compound  space group  theory  photovoltaic efficiency limit of a 0.5 μm film from direct optical transitions [%]
Tb₁₄Mn₂H₉Pb₃S₃Br₃₃  P1̄  ML-r²SCAN+rVV10 shifted to the HSE06 gap  1.3
S₇H₇I  P2₁  ML-r²SCAN+rVV10 shifted to the HSE06 gap  1.5
TiP2O6F2  P-3m1  ML-r²SCAN+rVV10 shifted to the HSE06 gap  0.0
Ta₂Sr₃Li₆O₁₁  Pmma  ML-r²SCAN shifted to the HSE06 gap  0.0
GaMg₂LaO₅  Pmna  ML-r²SCAN+rVV10 shifted to the HSE06 gap  0.0
RaHgCO₃F₂  P6₃/m  ML-r²SCAN shifted to the HSE06 gap  0.0
RhAl₂NbS₅  R3̄  ML-r²SCAN shifted to the HSE06 gap  24.5
Sn₂AgMnTe₃  Cm  ML-r²SCAN shifted to the HSE06 gap + spin-orbit coupling  10.2
Sn₂AlInS₅  Cmc2₁  ML-r²SCAN+rVV10 shifted to the HSE06 gap  17.5
Ac4SbSi2O8Cl  P21/m  ML-r²SCAN+rVV10 shifted to the HSE06 gap  7.8
CdAl₂Sr₄N₂O₁₃  C2/c  ML-r²SCAN shifted to the HSE06 gap  0.0
PuNaRbCl₆  P3̄1c  ML-r²SCAN+rVV10 shifted to the HSE06 gap  2.7